Surrogate-model predictions for possibly hypothetical materials:

ML-r2SCAN+rVV10 run on ZrS3 monolayer supported on Tl (0001) finished: unrelaxed work of separation = 0.48 J/m²
ML-r2SCAN with HSE06 band edges run on TiFe/O-terminated diamond (001) (remark: this method failed a lab check) finished: electron barrier = 3.35 eV
ML-r2SCAN+rVV10 run on tetragonal Pb2ZrTiO6 (100) [perovskite (110)] on top of orthorhombic ScAlN2 (010) [wurtzite (10-10)], coincidence cell 2 (remark: this method failed a lab check) finished: work of separation = 2.20 J/m²
ML-r2SCAN+rVV10 run on AgSe3 (space group No. 229) finished: shear modulus = 26.3 GPa
ML-HSE run on Sn2InNaP4 (space group No. 82), phosphorus vacancy (remark: further charges may be stable) finished: transition level above valence band (0/-1) = 0.81 eV
ML-r2SCAN+rVV10 run on W(110) on MgTiO3(10−14) (ilmenite structure) (remark: this method failed a lab check) finished: work of separation = 1.70 J/m²
ML-r2SCAN with hybrid band edges run on InAs/a-B0.7Ge0.3O1.65 interface (remark: a learned potential made the glass; this method failed a lab check) finished: electron barrier = 4.30 eV
ML-r2SCAN+rVV10 with HSE06 band edges run on orthorhombic Cu3Sn (100)/orthorhombic Sc2Te3 (001) (remark: this method failed a lab check) finished: electron barrier = 0.20 eV
ML-r²SCAN run on Sr3Hf2O7 (space group Cmc21) finished: electronic permittivity by r2SCAN = 3.85
ML-r²SCAN run on PdAs2 (space group C2/m) finished: phonon-limited resistivity at 300 K = 27.5 μΩ cm
ML-r²SCAN run on Ge7Nb3Co12 (space group No. 193) finished: shear modulus = 93 GPa
ML-r²SCAN run on Zr3GeN2 (space group P63/mmc), (0001) surface finished: surface energy = 2.05 J/m2
ML-r²SCAN run on hocartite (SnFeAg2S4) (remark: without LO-TO splitting) finished: top optical phonon = 329 cm-1
ML-HSE run on Co2Mg4CsLi2NaS8 (space group No. 164) finished: estimated band gap = 2.81 eV
ML-r2SCAN+rVV10 run on tetragonal InGaSb2 (100) [zincblende (110)] on top of trigonal MgAl2C2 (10-11), coincidence cell 3 (remark: this method failed a lab check) finished: work of separation = 0.60 J/m²
ML-r2SCAN+rVV10 run on InZnNiSc (space group No. 216), (110) facet finished: work function = 4.15 eV
ML-r2SCAN+rVV10 with HSE06 band edges run on orthorhombic OsP2 (010)/tetragonal HfO2 (001) junction finished: valence offset (film less substrate) = 3.28 eV
ML-r²SCAN run on Sm2Zn12Te3Se3S9 (space group Pc) finished: shear modulus = 28.1 GPa
ML-r²SCAN run on Co2RuZn3 (space group P-3m1) finished: shear modulus = 67 GPa
ML-r2SCAN+rVV10 run on Cmcm LaRh(010) on P63/mmc WS2(0001), fit 2 (remark: this method failed a lab check) finished: work of separation = 0.87 J/m²
ML-r²SCAN run on amorphous Sb88Ti12 oxide (remark: a learned potential made the glass) finished: estimated gap with tail states = 2.45 eV
ML-BEEF-vdW, on RPBE's structures run on CuZn3Nb6U2 (space group No. 123), (001) facet finished: adsorption energy of CO by BEEF-vdW = -1.83 eV
ML-r²SCAN run on RhSmSb (space group No. 216) finished: plasma frequency = 4.12 eV
ML-r2SCAN+rVV10 run on kagome CoSn (0001) on top of hexagonal Cr2AlC (0001) (remark: this method failed a lab check) finished: work of separation = 4.87 J/m²